# Machine-learning estimates for real and hypothetical materials (not simulated directly)

With ML-DFT (r2SCAN), we obtain for orthorhombic Mn1 N6 O12 Pb1 Tl2 in Fmmm a m$_{e}$* of 1.69 m_e.
Calculations on the (110) surface plane of orthorhombic As1 Ca1 P1 Sr1 Zn1 in Cmc2$_{1}$ (from the bulk band edges) with ML-DFT (r2SCAN) yield an E$_{vac}$ − E$_{VBM}$ of 3.22 eV.
With ML-r²SCAN+U+rVV10, we obtain for orthorhombic Br3 F1 Ti2 in Pmn2$_{1}$ an effective mass of a hole (m*$_{h}$) of 12.7 m_e.
Calculations on monoclinic I5 In3 Sb2 in C2/m with ML-r²SCAN+rVV10 yield an estimated band gap of 0.62 eV.
With ML-r²SCAN+U, we obtain for tetragonal Cu1 Mn2 O19 S5 in P-4m2 a modulus of rigidity of 24.2 GPa.
Calculations on Hf(0001)/1L BiOI with ML-r²SCAN+rVV10 with HSE06 band edges (remark: this method failed a lab check) yield a Schottky barrier Φ$_{n}$ of -0.71 eV.
Calculations on MoSc on amorphous Al2O3 with ML-DFT (r2SCAN) (remark: a learned potential made the glass; this method failed a lab check) yield an effective workfunction Φ$_{eff}$ of 3.46 eV.
Calculations on a neutral Pa vacancy in PaTi7N8 in Fm-3m (Pa-rich) with ML-DFT (r2SCAN) yield an energy of formation of 1.79 eV.